Surrogate-model predictions

Pm-3m RuAl(110) on I-42m Cu2HgSiTe4(001)
functional: ML-predicted r2SCAN+rVV10
remark: this method failed a lab check: work of separation
W_sep: 1.9 J/m2

Ti5Si3(0001) grown on InSiTe3(0001)
functional: ML-predicted r2SCAN+rVV10
remark: this method failed a lab check: work of separation
W_sep: 2.3 J/m2

Pm-3m NbO(100) on P4/mmm BaNb4O6(100)
functional: ML-predicted r2SCAN+rVV10
W_sep: 4.9 J/m2

TaP(101) grown on SrMg(110)
functional: ML-predicted r2SCAN+rVV10
W_sep: 2.6 J/m2

TiSi2(001) (C49 structure) with an Au(001) overlayer
functional: ML-predicted r2SCAN+rVV10
remark: this method has passed no lab check, and failed one on pairs that react
W_sep: 2.7 J/m2

ScAl3(110) grown on Zr3AlN(021)
functional: ML-predicted r2SCAN+rVV10
W_sep: 2.9 J/m2

Bi2Te2Se(0001) grown on GaSb(111)B
functional: ML-predicted r2SCAN+rVV10
W_sep: 0.3 J/m2

Ti(10-11) grown on ZrTe2(0001)
functional: ML-predicted r2SCAN+rVV10
W_sep: 1.9 J/m2

SnO2(110) (rutile structure) with an Y(0001) overlayer
functional: ML-predicted r2SCAN+rVV10
remark: this method failed a lab check: a work of adhesion's change between two substrates
W_sep: 5.7 J/m2

Ti6Ge5(011) grown on Dy(0001)
functional: ML-predicted r2SCAN+rVV10
W_sep: 2.7 J/m2

TaAs2(20-1) grown on FeNi3(110)
functional: ML-predicted r2SCAN+rVV10
W_sep: 3.3 J/m2

I4/mmm TiGa3(101) on C2/m NbTe2(20-1)
functional: ML-predicted r2SCAN+rVV10
W_sep: 1.1 J/m2

CoGe(100) grown on Yb(111)
functional: ML-predicted r2SCAN+rVV10
W_sep: 2.6 J/m2

Fd-3m Ag2MoO4(111) on P-3m1 MgAl2C2(0001)
functional: ML-predicted r2SCAN+rVV10
W_sep: 1.3 J/m2

MgF2(110) (rutile structure) with a La(001) overlayer
functional: ML-predicted r2SCAN+rVV10
remark: this method failed a lab check: a work of adhesion's change between two substrates
W_sep: 0.7 J/m2

Fd-3m SrPd2(111) on C2/m NbAs2(001)
functional: ML-predicted r2SCAN+rVV10
W_sep: 2.6 J/m2